Q: What does ML-HSE06 + spin-orbit coupling give for the interface of InAs$_{0.875}$P$_{0.125}$ with AlSb (substrate: InAs(110)) (remark: this method failed a lab check)?
A: The electron barrier from the first layer into the second is 1.29 eV.

Q: What does ML-r2SCAN+rVV10 give for monolayer MoSSe (S side down) on ZrC(100)?
A: The unrelaxed work of separation is 0.64 J/m².

Q: What does ML-r2SCAN+rVV10 give for bilayer SrHF (remark: this method failed a lab check)?
A: The work of separation is 0.409 J/m².

Task: estimate the ML-r²SCAN result for non-crystalline Y$_{0.92}$Si$_{0.08}$O$_{1.54}$ (remark: a learned potential made the glass).
Answer: static dielectric constant 17.5

Q: What does ML-r2SCAN+rVV10 give for Cs2KTlAs2 (Ibam)?
A: The shear modulus is 8.7 GPa.

Q: What does ML-r²SCAN give for BaSc$_{4}$Si$_{3}$O$_{13}$ (P6$_{3}$)?
A: The formation energy is -3.47 eV per atom.

Task: estimate the ML-r2SCAN with HSE06's shift result for amorphous Nb31Ta30Ti21Hf18 oxide (remark: a learned potential made the glass; this method failed a lab check).
Answer: estimated Tauc gap 4.27 eV

Q: What does an ML model of a dielectric-dependent hybrid + spin-orbit coupling give for β-Al1.5In0.25Ga0.25O3/β-Al0.75Ga1.25O3 on β-Al0.5Ga1.5O3(001) (remark: this method failed a lab check)?
A: The electron barrier from the first layer into the second is -0.22 eV.

Q: What does ML-r2SCAN with HSE06 band edges give for S on Be's site in Be4Se3S (R3m) (remark: further charges may be stable)?
A: The transition level above valence band (+1/0) is 0.58 eV.

Q: What does ML-r2SCAN+rVV10 with HSE06 band edges give for hexagonal MgB$_{2}$(10$\bar{1}$1) on a cubic BAs(110) substrate (remark: this method failed a lab check)?
A: The electron barrier is 1.42 eV.

Q: What does ML-r²SCAN give for Sr$_{2}$Si$_{3}$O$_{8}$ (P2$_{1}$)?
A: The hole mass is 13.0 m_e.

Task: estimate the ML-r2SCAN+rVV10 with HSE06 band edges result for a Ru(0001) coating on CdF$_{2}$(111).
Answer: electron barrier 0.63 eV

Q: What does ML-RPBE give for the (112) Bi$_{4}$Ba$_{10}$O$_{3}$ surface (I4/mmm)?
A: The adsorption energy of Cl by RPBE is -2.93 eV.

Task: estimate the ML-HSE06 + spin-orbit coupling result for the interface of In$_{0.4375}$Ga$_{0.5625}$As with In$_{0.25}$Al$_{0.4375}$Ga$_{0.3125}$As (substrate: GaAs(001)) (remark: this method failed a lab check).
Answer: electron barrier from the first layer into the second 0.52 eV

Q: What does ML-r²SCAN give for Co2Ru11 (I-43m)?
A: The shear modulus is 155 GPa.

Task: estimate the ML model of a learned potential result for amorphous As oxide.
Answer: density 3.52 g/cm³